Machine-learned estimates follow: all values approximate what the named method would give, and none is a calculation or measurement. Some random noise has been added.

Checked the estimated HSE06 interstitial-to-cluster binding energy for Si containing an interstitial N atom attached to the Bi4V complex (remark: all defects neutral) and got 0.6 eV.
According to estimated r2SCAN+rVV10, the impurity-modified work of separation for a layer of Au(001) on a substrate of IrO2(100) (rutile structure) with B at a dose of 4.7e14 cm^-2 sandwiched between them (remark: this method has passed no lab check, and failed one on pairs that react) equals 1.57 J/m2.
Modelling a single NV defect in Ge after capturing the Na_i defect with estimated HSE06, one finds that the sequential binding energy (energy with which the preformed neutral cluster holds one further neutral interstitial) is about 2.40 eV.
System: interstitial Na immediately neighbouring the Mg-on-Ti substitution in tetragonal SrTiO3; functional: estimated HSE06; pair binding energy (energy of the isolated neutral defects minus that of the neutral pair): about 3.6 eV.
For a complex of a single Sc interstitial and interstitial vanadium at nearest-neighbour separation in zinc-blende GaSb (remark: all defects neutral), we find the estimated HSE06 binding energy to be about 1.0 eV.
For the In-on-Si substitution where Y meets Si(001) (remark: an idealized interface), we find the estimated r2SCAN segregation energy to be -1.4 eV.
The estimated HSE06 result for the interstitial trapping energy of interstitial H held at the C3V complex in Ge (Fd-3m) (remark: all defects neutral) is about 3.59 eV.
This section concerns the nearest-neighbour configuration of one Bi atom in place of a host O atom and Cd on the Ga sublattice in β-Ga2O3, whose neutral complex binding energy in estimated HSE06 is about 1.8 eV.
Using estimated HSE06, we find that the interstitial-to-cluster binding energy for the Sc_i defect held at a vacancy with two Zn on neighbouring lattice sites in silicon (remark: all defects neutral) is 3.33 eV.
With estimated HSE06, the capture energy (drop in energy on adding one neutral interstitial to the neutral cluster) for interstitial Cr trapped by the SbV cluster in Si (Fd-3m) is 2.53 eV.
What does estimated HSE06 give for the neutral-pair binding energy (positive when the pair is more stable than its separate neutral parts) of Mn at a site normally held by Si with a single Pt atom replacing Si as its nearest neighbour in silicon? 0.9 eV.
Within estimated HSE06, the binding energy for a defect pair in SiGe (F-43m) with the Zr-on-Ge substitution next to substitutional Al on the Si site (remark: all defects neutral) comes to 0.4 eV.
Using estimated HSE06, we find that the incremental binding energy (separate cluster and interstitial minus the combined complex, all neutral) for interstitial Li trapped by the S3V complex in Si is 1.90 eV.
